# ML estimates (not first-principles results)

With ML-r²SCAN+rVV10, we obtain for a-Hf0.68Si0.18Ti0.14O2 (remark: a learned potential made the glass) a Young's modulus of 127 GPa.
Calculations on amorphous In97Y3 oxide with ML-r²SCAN+rVV10 (remark: a learned potential made the glass) yield a Young's modulus of 109 GPa.
Calculations on a-Hf0.61Al0.33Ti0.06O1.835 with ML-r²SCAN+rVV10 (remark: a learned potential made the glass) yield a Young's modulus of 152 GPa.
Calculations on a-Si0.35Zn0.32Mg0.2Y0.13O1.415 with ML-r²SCAN+rVV10 (remark: a learned potential made the glass) yield a Young's modulus of 94 GPa.